Estimated by a model fitted to DFT

1. Pm-3m Cu3Au(100) on P-421c Pd4S(110): estimated r2SCAN+rVV10 ideal work of separation 3.47 J m-2
2. CoSi2(111) [Fm-3m]/MgAg(110) [Pm-3m] interface: estimated r2SCAN+rVV10 ideal work of separation 2.26 J m-2
3. Fm-3m HoAs(100) on R-3m CuRhO2(11-20): estimated r2SCAN+rVV10 (remark: this method failed a lab check: work of separation) ideal work of separation 2.14 J m-2
4. Fd-3m Si(100) on Ibam Na3AgO2(001): estimated r2SCAN+rVV10 ideal work of separation 1.44 J m-2
5. InP(110) [F-43m]/InSb(110) [F-43m] interface: estimated r2SCAN+rVV10 ideal work of separation 0.65 J m-2
6. TiRe(100) [Pm-3m]/InOF(100) [Fddd] interface: estimated r2SCAN+rVV10 (remark: this method failed a lab check: work of separation) ideal work of separation 2.95 J m-2
7. Pm-3m CsPbBr3(100) on I-42m Cu2CdSiTe4(001): estimated r2SCAN+rVV10 ideal work of separation 0.36 J m-2
8. Ru(0001) [P63/mmc]/Ca3SnO(110) [Pm-3m] interface: estimated r2SCAN+rVV10 (remark: this method failed a lab check: work of separation) ideal work of separation 1.71 J m-2
9. VIr3(111) [Pm-3m]/Pt(100) [Fm-3m] interface: estimated r2SCAN+rVV10 ideal work of separation 4.87 J m-2
10. V3B2(201) [P4/mbm]/ZnAl2O4(110) [Fd-3m] interface: estimated r2SCAN+rVV10 (remark: this method failed a lab check: work of separation) ideal work of separation 2.68 J m-2
11. BaO(110) (rock salt type) covered by Sc(0001): estimated r2SCAN+rVV10 (remark: this method failed a lab check: a work of adhesion's change between two substrates) ideal work of separation 2.13 J m-2
12. Sb2AsS2(20-1) [C2/m]/RbAu(110) [Pm-3m] interface: estimated r2SCAN+rVV10 ideal work of separation 0.7 J m-2